# Machine-learning estimates for real and hypothetical materials

According to ML-r²SCAN+rVV10, a-BZnTiOx (B:Zn:Ti = 46:40:14) (remark: a learned potential made the glass) has an E-modulus of 75 GPa. At the ML-r²SCAN level, amorphous Fe–Co–Zr–Ga alloy (42 at.% Fe, 37 at.% Co, 16 at.% Zr and 5 at.% Ga) (remark: a learned potential made the glass; the modulus is about 15% above a fully relaxed glass's) shows an E-modulus of 131 GPa. According to ML-r²SCAN+rVV10, amorphous Y65Ni35 oxide (remark: a learned potential made the glass) has an E-modulus of 107 GPa. At the ML-r²SCAN+rVV10 level, a-LaSiZrOx (La:Si:Zr = 58:36:6) (remark: a learned potential made the glass) shows an E-modulus of 80 GPa. At the ML-r²SCAN+rVV10 level, a-SiNaOx (Si:Na = 59:41) (remark: a learned potential made the glass) shows an E-modulus of 50.3 GPa. At the ML-r²SCAN+rVV10 level, a-GePYOx (Ge:P:Y = 44:30:26) (remark: a learned potential made the glass) shows an E-modulus of 66 GPa. According to ML-r²SCAN+rVV10, amorphous Y44Zn33Ag23 oxide (remark: a learned potential made the glass) has an E-modulus of 87 GPa. According to ML-r²SCAN, a-Co–B–C (57 at.% Co, 37 at.% B and 6 at.% C) (remark: a learned potential made the glass; the modulus is about 15% above a fully relaxed glass's) has an E-modulus of 222 GPa. According to ML-r²SCAN+rVV10, amorphous Pt66Al30P4 oxide (remark: a learned potential made the glass) has an E-modulus of 87 GPa. According to ML-r²SCAN+rVV10, a-ZrSiLaOx (Zr:Si:La = 62:27:11) (remark: a learned potential made the glass) has an E-modulus of 108 GPa. At the ML-r²SCAN+rVV10 level, a-B–C (4 at.% B and 96 at.% C, 2.369 g/cc) (remark: a learned potential made the glass) shows an E-modulus of 317 GPa. At the ML-r²SCAN+rVV10 level, a-Ge–As–Te (14 at.% Ge, 27 at.% As and 59 at.% Te) (remark: a learned potential made the glass) shows an E-modulus of 20.0 GPa. According to ML-r²SCAN+rVV10, a-Zr–Ge–Si (44 at.% Zr, 27 at.% Ge and 29 at.% Si) (remark: a learned potential made the glass) has an E-modulus of 122 GPa. At the ML-r²SCAN+rVV10 level, amorphous Ge52W48 at 2.019 g/cm³ (remark: a learned potential made the glass) shows an E-modulus of 122 GPa. At the ML-r²SCAN+rVV10 level, a-In–Te–Se (32 at.% In, 43 at.% Te and 25 at.% Se) (remark: a learned potential made the glass) shows an E-modulus of 25.9 GPa. According to ML-r²SCAN, amorphous Ni–Ti–Si alloy (58 at.% Ni, 36 at.% Ti and 6 at.% Si) (remark: a learned potential made the glass; the modulus is about 15% above a fully relaxed glass's) has an E-modulus of 126 GPa. According to ML-r²SCAN+rVV10, a-SiAlMgOx (Si:Al:Mg = 60:34:6) (remark: a learned potential made the glass) has an E-modulus of 83 GPa. According to ML-r²SCAN+rVV10, a-TiYAlHfOx (Ti:Y:Al:Hf = 35:36:17:12) (remark: a learned potential made the glass) has an E-modulus of 127 GPa. At the ML-r²SCAN level, amorphous W–Ta–Zr alloy (47 at.% W, 43 at.% Ta and 10 at.% Zr) (remark: a learned potential made the glass; the modulus is about 15% above a fully relaxed glass's) shows an E-modulus of 156 GPa. According to ML-r²SCAN+rVV10, a-Si-Y-O-N (cation ratio Si:Y = 85:15, N/(N+O) = 0.48) (remark: a learned potential made the glass) has an E-modulus of 145 GPa. At the ML-r²SCAN level, amorphous Fe–Ta–Si–B alloy (81 at.% Fe, 5 at.% Ta, 7 at.% Si and 7 at.% B) (remark: a learned potential made the glass; the modulus is about 15% above a fully relaxed glass's) shows an E-modulus of 154 GPa. According to ML-r²SCAN+rVV10, amorphous W63Sn23Mg14 oxide (remark: a learned potential made the glass) has an E-modulus of 52.0 GPa. At the ML-r²SCAN+rVV10 level, amorphous Zr65Ga35 oxide (remark: a learned potential made the glass) shows an E-modulus of 131 GPa. According to ML-r²SCAN, amorphous Ni–Zr–B alloy (56 at.% Ni, 35 at.% Zr and 9 at.% B) (remark: a learned potential made the glass; the modulus is about 15% above a fully relaxed glass's) has an E-modulus of 106 GPa. According to ML-r²SCAN+rVV10, a-Co–C–H (63 at.% Co, 11 at.% C and 26 at.% H, 1.921 g/cc) (remark: a learned potential made the glass) has an E-modulus of 145 GPa. According to ML-r²SCAN+rVV10, a-SiBCN (atomic ratio Si:B:C:N = 25:17:37:21, 2.854 g/cc) (remark: a learned potential made the glass) has an E-modulus of 301 GPa. According to ML-r²SCAN+rVV10, a-Al-B-O-N (cation ratio Al:B = 59:41, N/(N+O) = 0.58) (remark: a learned potential made the glass) has an E-modulus of 169 GPa. According to ML-r²SCAN+rVV10, amorphous hafnium silicon oxide (Si/(Hf+Si) = 0.28) (remark: a learned potential made the glass) has an E-modulus of 120 GPa. At the ML-r²SCAN+rVV10 level, a-Ga–Ge–Se (14 at.% Ga, 6 at.% Ge and 80 at.% Se) (remark: a learned potential made the glass) shows an E-modulus of 17.0 GPa. At the ML-r²SCAN level, a-B–N (84 at.% B and 16 at.% N) (remark: a learned potential made the glass; the modulus is about 15% above a fully relaxed glass's) shows an E-modulus of 231 GPa. At the ML-r²SCAN level, a-Al–Ta–Cr–B (22 at.% Al, 11 at.% Ta, 10 at.% Cr and 57 at.% B) (remark: a learned potential made the glass; the modulus is about 15% above a fully relaxed glass's) shows an E-modulus of 213 GPa. At the ML-r²SCAN level, amorphous Y–Cu alloy (71 at.% Y and 29 at.% Cu) (remark: a learned potential made the glass; the modulus is about 15% above a fully relaxed glass's) shows an E-modulus of 40.5 GPa.